Machine-learning estimates, not calculations

Within ML-estimated r2SCAN+rVV10, tetragonal ZrH2(101) covered by body-centered cubic Li(100) is found to have an ideal work of separation of 1.24 J/m^2.
Within ML-estimated r2SCAN+rVV10, P63/mmc Mo2GaC(0001) on Pm-3m HoTl(111) is found to have an ideal work of separation of 3.34 J/m^2.
Within ML-estimated r2SCAN+rVV10, hexagonal Hf5Ge3(10-10) covered by tetragonal Pt2Si(112) is found to have an ideal work of separation of 4.1 J/m^2.
Within ML-estimated r2SCAN+rVV10, palmierite-type Ba3P2O8(0001) covered by hexagonal Re(10-11) (remark: this method failed a lab check: work of separation) is found to have an ideal work of separation of 0.75 J/m^2.
Within ML-estimated r2SCAN+rVV10, I4/mcm Mo5Si3(100) on I4/mmm HfH2(112) is found to have an ideal work of separation of 3.36 J/m^2.
Within ML-estimated r2SCAN+rVV10, Ibam SiS2(110) on Pa-3 RuS2(100) is found to have an ideal work of separation of 0.63 J/m^2.
Within ML-estimated r2SCAN+rVV10, cubic Rb2O(110) covered by cubic TiIr3(110) (remark: this method failed a lab check: work of separation) is found to have an ideal work of separation of 1.88 J/m^2.
rhombohedral MoS2(0001) covered by tetragonal ScVO4(101) was studied in ML-estimated r2SCAN+rVV10, where its ideal work of separation equals 0.43 J/m^2.
Within ML-estimated r2SCAN+rVV10, AgMg(110)/Ca-terminated orthorhombic perovskite-type CaTiO3(010) (remark: this method failed a lab check: a work of adhesion's change between two substrates) is found to have an ideal work of separation of 0.95 J/m^2.
Within ML-estimated r2SCAN+rVV10, orthorhombic Sr2Nb2O7(010) covered by orthorhombic Sr3As4(110) is found to have an ideal work of separation of 0.67 J/m^2.
rhombohedral Ba3Nb2O8(0001) covered by cubic Nb3Pt(110) was studied in ML-estimated r2SCAN+rVV10 (remark: this method failed a lab check: work of separation), where its ideal work of separation equals 1.27 J/m^2.
Within ML-estimated r2SCAN+rVV10, Ni(111)/anti-CdI2-type Nb2C(01−11) (remark: this method has passed no lab check, and failed one on pairs that react) is found to have an ideal work of separation of 4.02 J/m^2.
V(110)/SiO2(111) (α-cristobalite type) was studied in ML-estimated r2SCAN+rVV10 (remark: this method failed a lab check: a work of adhesion's change between two substrates), where its ideal work of separation equals 1.72 J/m^2.
Within ML-estimated r2SCAN+rVV10, orthorhombic ScAlN2(100) [wurtzite (11-20)] covered by polar orthorhombic ZrO2(210) is found to have an ideal work of separation of 2.08 J/m^2.
Within ML-estimated r2SCAN+rVV10, B3 BeTe(100) covered by rhombohedral Ni3Se2(10-11) (remark: this method failed a lab check: work of separation) is found to have an ideal work of separation of 0.62 J/m^2.
Within ML-estimated r2SCAN+rVV10, orthorhombic CsS(010) covered by orthorhombic OsP2(001) is found to have an ideal work of separation of 1.01 J/m^2.
Within ML-estimated r2SCAN+rVV10, cubic CaF2(110) covered by tetragonal NbTe4(110) (remark: this method failed a lab check: work of separation) is found to have an ideal work of separation of 0.2 J/m^2.
Within ML-estimated r2SCAN+rVV10, hexagonal LiPd(10-11) covered by monoclinic NbSb2(10-1) is found to have an ideal work of separation of 1.96 J/m^2.
Within ML-estimated r2SCAN+rVV10, cubic V3Sb(110) covered by face-centered cubic Pd(110) is found to have an ideal work of separation of 5.88 J/m^2.
P2/c GdTaO4(001) on Fm-3m HfO2(110) was studied in ML-estimated r2SCAN+rVV10, where its ideal work of separation equals 1.77 J/m^2.
Within ML-estimated r2SCAN+rVV10, face-centered cubic Pd(100) covered by tetragonal PaAs2(001) is found to have an ideal work of separation of 3.51 J/m^2.
monoclinic Lu2WO6(101) covered by tetragonal ZrSiSe(001) was studied in ML-estimated r2SCAN+rVV10 (remark: this method failed a lab check: work of separation), where its ideal work of separation equals 0.61 J/m^2.
P3121 AlPO4(0001) on R-3m KPrO2(0001) was studied in ML-estimated r2SCAN+rVV10, where its ideal work of separation equals 1.19 J/m^2.
Sn(100) on LiCl(110) (rock salt structure) was studied in ML-estimated r2SCAN+rVV10 (remark: this method failed a lab check: a work of adhesion's change between two substrates), where its ideal work of separation equals 0.3 J/m^2.